ML estimates for real and hypothetical materials.

1L-BiOI contacted by Ti2CCl2 by ML-r2SCAN+rVV10 with HSE06 band edges (remark: this method failed a lab check) → electron barrier height -0.04 eV